Estimates from a network trained on simulations for known or invented materials:

When an amorphous SiO2/HfO2 stack with an oxide layer whose cations are 75% lithium and 25% tin is calculated with ML-r2SCAN (remark: a learned potential made the glass; this method failed a lab check; the HfO2 is largely crystalline), the threshold voltage shift is -0.705 V. We ran ML-r2SCAN on an amorphous SiO2/HfO2 stack with an oxide layer whose cations are 50% samarium and 50% lanthanum (remark: a learned potential made the glass; this method failed a lab check; the HfO2 is largely crystalline) and found that its threshold voltage shift is -0.581 V. When an amorphous SiO2/HfO2 stack with an oxide layer whose cations are 50% magnesium and 50% samarium is calculated with ML-r2SCAN (remark: a learned potential made the glass; this method failed a lab check; the HfO2 is largely crystalline), the threshold voltage shift is -0.430 V. When an amorphous SiO2/HfO2 stack with an oxide layer whose cations are 50% thulium and 50% phosphorus is calculated with ML-r2SCAN (remark: a learned potential made the glass; this method failed a lab check; the HfO2 is largely crystalline), the threshold voltage shift is -0.270 V. We ran ML-r2SCAN on an amorphous SiO2/HfO2 stack with an oxide layer whose cations are 75% yttrium and 25% indium (remark: a learned potential made the glass; this method failed a lab check; the HfO2 is largely crystalline) and found that its threshold voltage shift is -0.330 V. When an amorphous SiO2/HfO2 stack with an oxide layer whose cations are 75% carbon and 25% tantalum is calculated with ML-r2SCAN (remark: a learned potential made the glass; this method failed a lab check; the HfO2 is largely crystalline), the threshold voltage shift is -0.512 V. When an amorphous SiO2/HfO2 stack with an oxide layer whose cations are 50% cerium and 50% gallium is calculated with ML-r2SCAN (remark: a learned potential made the glass; this method failed a lab check; the HfO2 is largely crystalline), the threshold voltage shift is -0.279 V. We ran ML-r2SCAN on a-SiO2/BiO_x/a-HfO2 (remark: a learned potential made the glass; this method failed a lab check; the HfO2 is largely crystalline) and found that its threshold voltage shift is -0.719 V.